## SiTeS (C2/m)
ML-r2SCAN+rVV10 shifted to the HSE06 gap results
Abbe number V$_{d}$: 10

## Sc$_{3}$Te$_{2}$S (C2/m)
ML-r2SCAN+rVV10 results
max. plasma freq.: 2.5 eV

## LiSr2LaTi4O12 (P-42m)
ML-hybrid DFT (HSE06) results
volume: 11 Å^3/atom

## BaLaPt2 (Amm2)
ML-DFT (r2SCAN) results
visible light transmission (VLT) through a 10 nm film: 29 %

## Mn$_{7}$V$_{3}$B$_{3}$C$_{2}$ (Imm2)
ML-DFT (r2SCAN) results
Young modulus: 330 GPa

## Mo2Rh3W4Cl21 (C2)
ML-r2SCAN+U+rVV10 shifted to the HSE06 gap results
estimated offset of the absorption onset above the band gap: 0.04 eV

## Ca2Yb6Al4SiSb6 (P4/mbm)
ML-DFT (r2SCAN) results
ε$_{2}$ at 1.25 eV excluding the intraband (Drude) term: 10

## Ni2SiS4 (Fd-3m), (110) surface, from the bulk band edges
ML-hybrid DFT (HSE06) results
electron affinity χ: 5.0 eV

## MgBeS$_{2}$ (I$\bar{4}$2d)
ML-DFT (r2SCAN) results
vibrational free energy at 200 K: 49 meV atom⁻¹

## Ba2Nd3YS8 (P4/nnc), at 300 K
ML-r2SCAN+rVV10 results
ρc_v: 1.4 MJ/(m³ K)

## GdB$_{3}$O$_{6}$ (Ibam)
ML-DFT (r2SCAN) results
hole polaron coupling constant (Froehlich alpha): 5

## interface between Au(001) and WO$_{2}$(100)
ML-r2SCAN+rVV10 results
interfacial spacing d: 2.1 Å